Estimates for ideal, clean interfaces

At the ML-r2SCAN+rVV10 level, SrAl4O7(001) (C2/c) covered by VN(100) (Fm-3m) (remark: this method failed a lab check: work of separation) shows a work of separation (WoS) of 1.46 J m-2.
At the ML-r2SCAN+rVV10 level, P6/mmm YB2(10-11) on P42/nmc HfO2(001) (remark: this method failed a lab check: work of separation) shows a work of separation (WoS) of 1.9 J m-2.
According to ML-r2SCAN+rVV10, AcH2(111) (Fm-3m) covered by ZrB2(0001) (P6/mmm) has a work of separation (WoS) of 2.78 J m-2.
At the ML-r2SCAN+rVV10 level, Pm-3n W(111) on P63/mmc Tm(0001) shows a work of separation (WoS) of 4.24 J m-2.
At the ML-r2SCAN+rVV10 level, RuIn3(101) (P4_2/mnm) covered by Li2Se(110) (Fm-3m) shows a work of separation (WoS) of 0.79 J m-2.
According to ML-r2SCAN+rVV10, MgO(100) (Fm-3m) covered by Cr2AlC(0001) (P6_3/mmc) (remark: this method failed a lab check: work of separation) has a work of separation (WoS) of 1.03 J m-2.
According to ML-r2SCAN+rVV10, WSi2(101) (I4/mmm) covered by TaRu(110) (P4/mmm) has a work of separation (WoS) of 4.26 J m-2.
According to ML-r2SCAN+rVV10, Fe(110) (Im-3m) covered by Pt6Si5(001) (P2_1/m) has a work of separation (WoS) of 4.4 J m-2.
At the ML-r2SCAN+rVV10 level, HfSiS(001) (P4/nmm) covered by Dy(10-10) (P6_3/mmc) shows a work of separation (WoS) of 1.78 J m-2.
According to ML-r2SCAN+rVV10, Pt(111) bonded to LaGaO3(100) (remark: this method failed a lab check: a work of adhesion's change between two substrates) has an interfacial cleavage energy of 1.44 J m-2.
At the ML-r2SCAN+rVV10 level, NiPS3(001) (C2/m) covered by Cr2AlC(0001) (P6_3/mmc) (remark: this method failed a lab check: work of separation) shows a work of separation (WoS) of 2.7 J m-2.
According to ML-r2SCAN+rVV10, ZrO2(101) (P4_2/nmc) covered by LiGa(111) (Fd-3m) (remark: this method failed a lab check: work of separation) has a work of separation (WoS) of 0.84 J m-2.
According to ML-r2SCAN+rVV10, BaMoO3(100) (Pm-3m) covered by AuSn(10-11) (P6_3/mmc) has a work of separation (WoS) of 1.19 J m-2.
At the ML-r2SCAN+rVV10 level, HoN(100) (Fm-3m) covered by Nb2C(100) (Pnma) (remark: this method failed a lab check: work of separation) shows a work of separation (WoS) of 2.66 J m-2.
According to ML-r2SCAN+rVV10, BaMgF4(010) (Cmc2_1) covered by InSb(110) (F-43m) has a work of separation (WoS) of 0.21 J m-2.
According to ML-r2SCAN+rVV10, Ca3SnO(100) (Pm-3m) covered by MgF2(100) (P4_2/mnm) has a work of separation (WoS) of 0.72 J m-2.
According to ML-r2SCAN+rVV10, Fm-3m Ag(111) on Pm-3m YMg(100) has a work of separation (WoS) of 2.2 J m-2.
According to ML-r2SCAN+rVV10, In(101) (I4/mmm) covered by LaSb(100) (Fm-3m) has a work of separation (WoS) of 0.86 J m-2.
At the ML-r2SCAN+rVV10 level, Zn(0001) (P6_3/mmc) covered by PdGe(101) (Pnma) shows a work of separation (WoS) of 1.76 J m-2.
According to ML-r2SCAN+rVV10, Ti(0001) (P6_3/mmc) covered by TiW(111) (Fd-3m) [bcc (111)] has a work of separation (WoS) of 5.05 J m-2.
At the ML-r2SCAN+rVV10 level, V(110) on CoSi(110) (FeSi structure) (remark: this method has passed no lab check, and failed one on pairs that react) shows an interfacial cleavage energy of 4.43 J m-2.
At the ML-r2SCAN+rVV10 level, Sb2Te2Se(0001) (R-3m) covered by Cr(110) (Im-3m) (remark: this method failed a lab check: work of separation) shows a work of separation (WoS) of 1.51 J m-2.
According to ML-r2SCAN+rVV10, VH2(111) (Fm-3m) covered by Cu(100) (Fm-3m) has a work of separation (WoS) of 2.57 J m-2.
At the ML-r2SCAN+rVV10 level, SrCuAs(10-10) (P6_3/mmc) covered by LiZn(110) (Fd-3m) (remark: this method failed a lab check: work of separation) shows a work of separation (WoS) of 1.13 J m-2.
At the ML-r2SCAN+rVV10 level, ZnAl2O4(110) (Fd-3m) covered by LaGaO3(100) (Pnma) shows a work of separation (WoS) of 3.1 J m-2.
According to ML-r2SCAN+rVV10, P42/mnm RuO2(110) on I41md NbP(103) has a work of separation (WoS) of 1.8 J m-2.
At the ML-r2SCAN+rVV10 level, RuSe2(100) (Pa-3) covered by VIr3(100) (Pm-3m) (remark: this method failed a lab check: work of separation) shows a work of separation (WoS) of 3.15 J m-2.
According to ML-r2SCAN+rVV10, P-3m1 Ag2F(10-10) on P-3m1 PdTe2(0001) has a work of separation (WoS) of 0.89 J m-2.
At the ML-r2SCAN+rVV10 level, Ir2Si(010) (Pnma) covered by ZrIr3(100) (Pm-3m) shows a work of separation (WoS) of 4.87 J m-2.
According to ML-r2SCAN+rVV10, RuGa2(010) (Fddd) covered by As2Te3(100) (C2/m) has a work of separation (WoS) of 1.05 J m-2.
According to ML-r2SCAN+rVV10, Ba2ZrO4(001) (I4/mmm) covered by CaCrO4(101) (I4_1/amd) has a work of separation (WoS) of 0.7 J m-2.
At the ML-r2SCAN+rVV10 level, Tb(0001) (P6_3/mmc) covered by Cu3Al(001) (Pmmn) shows a work of separation (WoS) of 3 J m-2.